compound & symmetry & case & theory & remark & result \\
\hline
β-Al$_{0.75}$Ga$_{1.25}$O$_{3}$/β-Al$_{1.5}$In$_{0.5}$O$_{3}$ heterojunction on a (001) β-In$_{0.5}$Ga$_{1.5}$O$_{3}$ substrate & - & - & an ML model of a dielectric-dependent hybrid with spin–orbit coupling & this method failed a lab check & electron barrier from the first layer into the second 0.31 eV \\
melt-quenched amorphous 36.1Y$_{2}$O$_{3}$-38.1HfO$_{2}$-25.9BaO (mol%) & - & - & ML-r²SCAN & a learned potential made the glass & static dielectric constant 17.5 \\
YbBi$_{2}$S$_{4}$ & Pnma & - & ML-GW (G₀W₀@r2SCAN) & - & estimated band gap 0.49 eV \\
Pb(111) in contact with Sr-terminated orthorhombic perovskite-type SrHfO$_{3}$(010) & - & - & ML-r2SCAN+rVV10 with HSE06 band edges & - & electron barrier 2.75 eV \\
RbCsAs$_{2}$Te$_{2}$O$_{12}$ & C222$_{1}$ & (100) facet & ML-r²SCAN & - & ionization potential 7.28 eV \\
Sc$_{3}$Ti$_{2}$NbN$_{6}$ & C2/m & - & ML-r²SCAN & - & shear modulus 185 GPa \\
film of VSi$_{2}$ on β-Ga$_{2}$O$_{3}$(100) & - & - & ML-r2SCAN with HSE06 band edges & this method failed a lab check & electron barrier 0.30 eV \\
VW2N6 & Pmmm & - & ML-r²SCAN & - & estimated band gap 0.00 eV \\
crystalline C gate electrode on a-Al$_{2}$O$_{3}$, with 2 O/nm² at the interface & - & - & ML-r²SCAN & a learned potential made the glass & unrelaxed work of separation 2.63 J/m² \\
film of MgIr$_{2}$ on Ge(110) & - & - & ML-r2SCAN with HSE06 band edges & this method failed a lab check & electron barrier 0.56 eV \\
C$_{6}$H$_{20}$N$_{3}$O$_{8}$P & P2$_{1}$ & - & ML-r2SCAN+rVV10 & - & hole mass 14.3 m_e \\
YRh$_{2}$(110)/AgCu$_{2}$PS$_{4}$(010) Schottky contact & - & - & ML-r2SCAN+rVV10 with HSE06 band edges & this method failed a lab check & electron barrier 1.66 eV \\
La2Ni5AgPo3 & P31m & (0001) surface & ML-r2SCAN+rVV10 & - & surface energy 0.43 J/m² \\
Cd(0001) in contact with Co-terminated FeSi-type CoSi(111) & - & - & ML-r2SCAN+rVV10 & this method failed a lab check & work of separation 1.78 J/m² \\
melt-quenched amorphous 28.2In$_{2}$O$_{3}$-37.2SnO$_{2}$-23.1TeO$_{2}$-11.5ZnO (mol%) & - & - & ML-r2SCAN+rVV10 & a learned potential made the glass & formation energy -1.71 eV/atom \\
melt-quenched amorphous Sn$_{30}$Sb$_{8}$Se$_{62}$ & - & - & ML-r2SCAN+rVV10 & a learned potential made the glass & formation energy -0.26 eV/atom \\
Mg(0001) in contact with zircon-type ZrSiO$_{4}$(101) & - & - & ML-r2SCAN+rVV10 with HSE06 band edges & - & electron barrier 1.73 eV \\
Tl(0001) in contact with rhombohedral perovskite-type LaAlO$_{3}$(11$\bar{2}$0) & - & - & ML-r2SCAN+rVV10 with HSE06 band edges & - & electron barrier 1.27 eV \\
thallium in rhodium at 800 K & - & - & ML-r²SCAN & - & free energy of segregation to grain boundaries -0.79 eV \\
Tm$_{2}$Zr$_{6}$SN$_{5}$ & Pmmm & neutral vacant nitrogen site (Va$_{N}$), N-rich conditions & ML-r²SCAN & - & defect formation energy 3.75 eV \\
two-layer NbCrSe$_{5}$ slab & - & - & ML-r2SCAN+rVV10 & this method failed a lab check & work of separation 0.411 J/m² \\
low-pressure Mg$_{3}$BN$_{3}$ & - & magnesium vacancy migration, ion charge: 2, path: the easiest & ML-HSE06 on a learned potential's paths & - & migration barrier 1.03 eV \\
K$_{3}$CeP$_{2}$S$_{8}$ & P2$_{1}$/c & (100) facet, from the bulk band edges & ML-HSE & - & ionization potential 5.10 eV \\
TaB$_{2}$(10$\bar{1}$1)/InF$_{3}$(01$\bar{1}$2) Schottky contact & - & - & ML-r2SCAN+rVV10 with HSE06 band edges & this method failed a lab check & electron barrier 0.72 eV \\